Estimated by a model fitted to DFT

## monoclinic hafnium(IV) oxide (P2₁/c, No. 14), As(O)-Beᵢ complex
ML-estimated HSE results
remark: shallow levels aren't counted
(3+/1+) charge transition level below the CBM: 3.83 eV

## zinc-blende gallium monoarsenide, Iᵢ diffusion, q=+3
surrogate HSE results
migration barrier: 1.6 eV

## monoclinic ZrO2 (P21/c), La on Zr's site next to Re on Zr's site
ML-HSE results
binding energy of the complex (> 0 is attractive) for La(Zr)′ + Re(Zr)′′ → (La(Zr)–Re(Zr))′′′: -0.08 eV

## diamond cubic Si (Fd-3m), interstitial Cu next to interstitial Mn
ML-HSE results
binding energy of the complex (> 0 is attractive) for neutral defects: 0.87 eV

## cubic gallium(III) antimonide, In(Ga)-Hᵢ complex
ML-estimated HSE results
remark: shallow levels aren't counted
(1+/1−) charge transition level above the VBM: 0.48 eV

## beta-trisilicon tetranitride, Be(Si)-Kᵢ complex
ML-HSE results
remark: shallow levels aren't counted
(1+/0) charge transition level above the VBM: 0.21 eV

## 4H-SiC (P63mc), Ge on Si's site next to Ni on Si's site
ML-estimated HSE results
binding energy of the complex (> 0 is attractive) for Ge(Si)× + Ni(Si)× → (Ge(Si)–Ni(Si))×: -0.03 eV

## wurtzite zinc monoxide, migration of the Ti(Zn)–V(Zn) pair, q=0
estimated r²SCAN results
migration barrier: 1.45 eV

## α-quartz SiO2 (P3221), interstitial O next to interstitial vanadium (V, which isn't a vacancy)
surrogate HSE results
binding energy of the complex (> 0 is attractive) for Oᵢ× + vanadiumᵢ• → (Oᵢ–vanadiumᵢ)•: 3.29 eV

## β-gallium sesquioxide (C2/m, No. 12), Ca(Ga)-Y(Ga) complex
surrogate HSE results
binding energy of the complex (> 0 is attractive) for Ca(Ga)× + Y(Ga)× → (Ca(Ga)–Y(Ga))×: 0.09 eV

## rhombohedral yttrium oxide fluoride, Asᵢ diffusion, q=+5
surrogate r²SCAN results
migration barrier: 2.39 eV

## wurtzite AlN (P63mc), C on Al's site next to Sc on Al's site
ML-HSE results
binding energy of the complex (> 0 is attractive) for C(Al)• + Sc(Al)× → (C(Al)–Sc(Al))•: 0.29 eV

## tetragonal hafnium(IV) silicate (HfSiO₄) (I4₁/amd, No. 141), Sc(Hf)-Si(O) complex
estimated HSE results
binding energy of the complex (> 0 is attractive) for Sc(Hf)′ + Si(O)•• → (Sc(Hf)–Si(O))•: 1.4 eV

## zinc-blende InP (F-43m), Si on In's site next to W on In's site
ML-predicted HSE results
binding energy of the complex (> 0 is attractive) for neutral defects: 0.06 eV

## cubic magnesium monoxide (MgO) (Fm3̄m, No. 225), Sc(Mg)-Feᵢ complex
estimated HSE results
remark: shallow levels aren't counted
(4+/3+) charge transition level above the VBM: 0.82 eV

## bixbyite diindium trioxide, Pᵢ diffusion, q=-1
estimated r²SCAN results
migration barrier: 1.69 eV

## bromellite (beryllium monoxide), La(Be)-Ti(Be) complex
ML-HSE results
binding energy of the complex (> 0 is attractive) for La(Be)′ + Ti(Be)′′ → (La(Be)–Ti(Be))′′′: 1.26 eV

## alpha-Al2O3 (R-3c), P on O's site next to Y on Al's site
estimated HSE results
binding energy of the complex (> 0 is attractive) for Fermi level at the conduction band minimum: 0.09 eV

## monoclinic ordered Hf₀.₅Zr₀.₅O₂ (Pc, No. 7), S(O)-Ta(Hf) complex, an ordered alloy
ML-HSE results
binding energy of the complex (> 0 is attractive) for S(O)•••• + Ta(Hf)• → (S(O)–Ta(Hf))•••••: -0.35 eV

## 2H-moly disulfide (P6₃/mmc, No. 194), Sr(Mo)-Feᵢ complex
surrogate HSE results
binding energy of the complex (> 0 is attractive) for neutral defects: 2.53 eV

## InGaZnO4 (P2/m), Re on Ga's site next to interstitial Zn, an ordered alloy
ML-HSE results
remark: shallow levels aren't counted
(4+/3+) charge transition level above the VBM: 1.57 eV

## hexagonal gallium mononitride, As(N)-Cu(Ga) complex
ML-estimated HSE results
binding energy of the complex (> 0 is attractive) for As(N)• + Cu(Ga)× → (As(N)–Cu(Ga))•: 1.66 eV

## zinc-blende Si₀.₅Ge₀.₅ (F4̄3m, No. 216), F(Si)-P(Si) complex, an ordered alloy
estimated HSE results
binding energy of the complex (> 0 is attractive) for Fermi level at the valence band maximum: -0.16 eV

## diamond (carbon), Clᵢ-Liᵢ complex
estimated HSE results
binding energy of the complex (> 0 is attractive) for Clᵢ• + Liᵢ• → (Clᵢ–Liᵢ)••: 0.05 eV